ML-r²SCAN predicts that Rb4Ba4TiNb2WO15(O2) in P1 has a formation energy of -2.8 eV/atom.

ML-r²SCAN gives Cu2CdF8 in P2_1/c a formation energy of -1.8 eV/atom.

ML-vdW-DF3-opt2 predicts that Cu2RuO6 in Pbcn has a formation energy of -0.7 eV/atom.

ML-r²SCAN+rVV10 predicts that FrTl3Cl4 in Cmmm has a formation energy of -1.4 eV/atom.

ML-r²SCAN gives La5Ni2Ge in I4/mcm a formation energy of -0.4 eV/atom.

ML-r²SCAN predicts that Mg2HfZr3N6 in C2/m has a formation energy of -1.7 eV/atom.

ML-r²SCAN+U predicts that CaZn12Cu12Ni7O32 in Pm-3m has a formation energy of -1.2 eV/atom.

ML-r²SCAN+rVV10 gives InSb3P3N9 in C2 a formation energy of -0.2 eV/atom.

ML-r²SCAN predicts that Ca7Sc3Ga3Cu3O19 in Ima2 has a formation energy of -2.7 eV/atom.

ML-r²SCAN+rVV10 gives C3H5N9O4 in P21/m a formation energy of 0.0 eV/atom.

ML-GGA-PBEsol predicts that LaZn2Ge2 in I4/mmm has a formation energy of -0.5 eV/atom.

ML-r²SCAN gives FeAuSi6 in P4/mmm a formation energy of 0.1 eV/atom.

ML-r²SCAN+U predicts that CsCrO4 in I222 has a formation energy of -1.7 eV/atom.

ML-r²SCAN+U predicts that Sr2SnVO6 in I4/mmm has a formation energy of -2.7 eV/atom.

ML-r²SCAN+U predicts that Fe2NiF6 in P42/mnm has a formation energy of -2.5 eV/atom.

ML-HSE gives strontium carbide (SrC2) in C2/m a formation energy of 0.0 eV/atom.

ML-r²SCAN predicts that Ba2PtSc3 in Pmm2 has a formation energy of -0.3 eV/atom.

ML-r²SCAN+rVV10 predicts that Ti2Nb4Cd4Al2C3 in R-3m has a formation energy of -0.5 eV/atom.

ML-rev-vdW-DF2 predicts that GeOSe in Pnma has a formation energy of -0.9 eV/atom.

ML-r²SCAN predicts that Ca8Zr3N8 in C2/m has a formation energy of -1.3 eV/atom.

ML-r²SCAN+rVV10 gives YNiAlP in P-4m2 a formation energy of -1.0 eV/atom.

ML-r²SCAN gives Ca3Ni4In7 in C2/m a formation energy of -0.3 eV/atom.

ML-r²SCAN predicts that Sr4CaAl3N6 in Im-3m has a formation energy of -1.1 eV/atom.

ML-HSE gives Cu2Ag2TaP10 in Cm a formation energy of -0.1 eV/atom.

ML-r²SCAN predicts that Pd4AsSe7 in P2_1 has a formation energy of -0.3 eV/atom.

ML-r²SCAN predicts that NdNi9In2 in P4/mbm has a formation energy of -0.2 eV/atom.

ML-HSE gives Cs2ZrGe3O9 in P63/m a formation energy of -2.2 eV/atom.

ML-r²SCAN+rVV10 predicts that TlHg7Po2As16Pt in C2 has a formation energy of 0.0 eV/atom.

ML-r²SCAN gives V8Ge in I4/mmm a formation energy of -0.1 eV/atom.

ML-r²SCAN predicts that Ca3Zr2Nb4Ni2N11 in P-6m2 has a formation energy of -1.3 eV/atom.

ML-r²SCAN gives Hf7VIn3SnPd6 in Amm2 a formation energy of -0.6 eV/atom.

ML-r²SCAN predicts that Zn2AuSn4 in P-3m1 has a formation energy of 0.0 eV/atom.